1. MoSSe monolayer (S side down)/Nb(110): ML-r2SCAN+rVV10 unrelaxed work of separation W$_{sep}$ 2.16 J m-2
2. PmWN$_{3}$ (space group C2/c): ML-r2SCAN meta-GGA static dielectric constant 15.6
3. cadmium pyrophosphate (Cd$_{2}$P$_{2}$O$_{7}$) (space group P$\bar{1}$), (011) facet, from the bulk band edges: ML-HSE06 hybrid DFT VBM depth below vacuum 8.64 eV
4. bilayer MnAu$_{2}$S$_{4}$: ML-r2SCAN+rVV10 (remark: this method failed a lab check) interfacial work of separation 0.365 J m-2